Surrogate-model predictions

At the estimated r2SCAN+rVV10 level, a Zr(0001)/TaN-ended ε-TaN-type TaN(0001) stack (remark: this method has passed no lab check, and failed one on pairs that react) shows a work of separation W_sep of 5.18 J m-2. According to estimated r2SCAN+rVV10, Ti3Al(10-10) [P63/mmc] covered by Au(110) [Fm-3m] has a work of separation W_sep of 3.87 J m-2.